Surrogate-model predictions

rhombohedral LaAlO3, S in place of one O atom paired with Y on the La site | ML-estimated HSE06 (remark: shallow levels aren't counted) | E(+4/+2) − E_VBM 1.12 eV
wurtzite GaN, Ba-on-Ga substitution paired with a single Ga vacancy at nearest-neighbour distance | ML-estimated HSE06 (remark: shallow levels aren't counted) | thermodynamic charge transition level (-1/-2) from the valence band 2.2 eV
hexagonal La2O3, C on La's site next to interstitial Ni | ML-estimated HSE06 (remark: shallow levels aren't counted) | transition level above valence band (+1/-3) 3.85 eV
bixbyite In2O3, C on O's site next to interstitial O | estimated HSE06 (remark: shallow levels aren't counted) | +5/+4 level relative to the VBM 0.57 eV
θ-Al2O3, interstitial C next to interstitial H | estimated HSE06 (remark: shallow levels aren't counted) | ε(+1/0) above the valence band maximum 3.62 eV
β-Ga2O3, single N atom replacing O directly beside P occupying one Ga site | estimated HSE06 (remark: shallow levels aren't counted) | ε(+2/+1) − E_V 1.05 eV
HfZrO4 [Pc], Sr occupying one Hf site next to the Lu_Zr substitutional defect, an ordered alloy | estimated HSE06 (remark: shallow levels aren't counted) | transition level above valence band (+2/+1) 0.44 eV
diamond-cubic Ge [Fd-3m], N on the Ge site next to a Cr_i interstitial | surrogate HSE06 (remark: shallow levels aren't counted) | thermodynamic +1/0 level above the valence band 0.37 eV
zinc-blende GaAs [F-43m], Cl at an As site paired with Sn replacing a Ga atom | ML-predicted HSE06 (remark: shallow levels aren't counted) | transition level for +3/+2 relative to the VBM 0.31 eV
wurtzite ZnO, Si_O-F_i pair | estimated HSE06 (remark: shallow levels aren't counted) | transition level above valence band (+1/0) 1.6 eV
cubic Sc2O3 [Ia-3], complex of a N atom occupying an O site and P in place of one O atom | surrogate HSE06 (remark: shallow levels aren't counted) | transition level for 0/-2 relative to the VBM 3.48 eV
4H-SiC [P63mc], Sn at a Si site next to an extra, interstitial C atom | ML-estimated HSE06 (remark: shallow levels aren't counted) | 0/-1 level, VBM-referenced 2.43 eV
molybdenite (MoS2) [P63/mmc], 1NN complex of an extra N atom between lattice sites with the Cu interstitial | ML-estimated HSE06 (remark: shallow levels aren't counted) | thermodynamic charge transition level (+2/+1) from the valence band 0.09 eV
orthorhombic Si2N2O, Sn_Si-Li_i pair | ML-predicted HSE06 (remark: shallow levels aren't counted) | transition level for -1/-3 relative to the VBM 6.46 eV
α-quartz SiO2, germanium in place of one silicon atom next to a P_Si substitution | ML-HSE06 (remark: shallow levels aren't counted) | ε(+1/-1) referenced to the valence band edge 5.52 eV
monoclinic ZrO2, complex of a vanadium interstitial and a hafnium atom occupying a zirconium lattice site | estimated DFT-HSE06 (remark: shallow levels aren't counted) | (1-/2-) double acceptor level above the valence band 5.15 eV
monoclinic HfO2, single Al atom replacing Hf as a nearest neighbour of Na at an interstitial site | ML-HSE06 (remark: shallow levels aren't counted) | +1/0 thermodynamic level (from VBM) 0.62 eV
diamond cubic Si [Fd-3m], Se_Si-H_i pair | estimated HSE06 (remark: shallow levels aren't counted) | ε(+1/0) referenced to the valence band edge 1.04 eV
w-AlN, one Cr atom in an interstitial position next to substitutional Zn on the Al site | ML-predicted HSE06 (remark: shallow levels aren't counted) | location of ε(+2/+1) above the valence band edge 0.94 eV
BN [F-43m], nearest-neighbour configuration of Sr on the B sublattice and H at an interstitial site | estimated HSE06 (remark: shallow levels aren't counted) | 0/-2 ionization level above the VBM 5.27 eV
MgO [Fm-3m], carbon atom occupying an oxygen site next to an In_Mg substitution | ML-predicted HSE06 (remark: shallow levels aren't counted) | transition level above valence band (0/-1) 3.76 eV
cubic Y2O3, first-neighbour pair formed by C at a site normally held by O and a single C atom replacing O | ML-estimated HSE06 (remark: shallow levels aren't counted) | (+6/+4) level measured from the valence band maximum 1.76 eV
β-Si3N4, interstitial Fe immediately neighbouring Sc on the Si sublattice | estimated HSE06 (remark: shallow levels aren't counted) | position of the +2/+1 level above the VBM 0.48 eV
tetragonal SrTiO3, F in place of one O atom paired with substitutional N on the O sublattice | surrogate HSE06 (remark: shallow levels aren't counted) | thermodynamic charge transition level (+5/+3) from the valence band 1.41 eV